Approximate values: calculated results with some random noise added.

Approximate HSE06 hybrid DFT puts the transition level ε(-2/-1) measured from the VBM for C on the O site neighboring N on the O site in alpha-Al2O3 (R-3c, no. 167) at about 5.27 eV.
With approximate r2SCAN meta-GGA, the transition level ε(0/+1) measured from the VBM for N on the O site neighboring an O monovacancy in HfZrO4 (Pc, no. 7, an ordered alloy) (remark: a level of N_O–v_O may be missing) is about 3.24 eV.
With exchange and correlation described by approximate HSE06 hybrid DFT, the transition level ε(-1/0) measured from the VBM for C on the Al site neighboring La on the Al site in corundum (Al2O3) is about 5.2 eV.
In approximate HSE06 hybrid DFT, the transition level ε(+1/+3) measured from the VBM associated with C on O's site next to Cl on O's site in alpha-Al2O3 (R-3c) (remark: the host may rearrange around C_O–Cl_O(+3)) is 2.4 eV.
Entry for B on the Ga site neighboring a H interstitial defect in ZB GaAs: approximate r2SCAN meta-GGA transition level ε(0/+1) measured from the VBM = about -0.05 eV.
Entry for Al on the Ga site neighboring a native N interstitial in wurtzite GaN: approximate HSE06 hybrid DFT transition level ε(-1/0) measured from the VBM = about 2.25 eV.
Evaluating the transition level ε(0/+1) measured from the VBM for F on the O site neighboring N on the O site in zircon-type HfSiO4 with approximate HSE06 hybrid DFT gives 2.17 eV.
The transition level ε(0/+1) measured from the VBM that approximate r2SCAN meta-GGA assigns to Ti on the Mg site neighboring an O monovacancy in MgO (Fm-3m, no. 225) is 3.84 eV.
What does approximate HSE06 hybrid DFT give for the transition level ε(-1/0) measured from the VBM of Al on the Si site neighboring vanadium on the Si site in 4H-SiC (P63mc, no. 186)? about 1.19 eV.
